Machine-learning estimates, not calculations

With ML-estimated r²SCAN+rVV10, we obtain for a Mo5Ge3(110)/BaSi2O5(100) junction (remark: this method failed a lab check: work of separation) a separation work of 0.39 J/m^2.
Calculations on a NbPd3(001)/Ti(0001) junction with ML-estimated r²SCAN+rVV10 yield a separation work of 4.98 J/m^2.
Calculations on a Hf2N2S(0001)/Rb2O(111) junction with ML-estimated r²SCAN+rVV10 yield a separation work of 0.43 J/m^2.
With ML-estimated r²SCAN+rVV10, we obtain for a SrAg5(11-21)/V(110) junction a separation work of 2.63 J/m^2.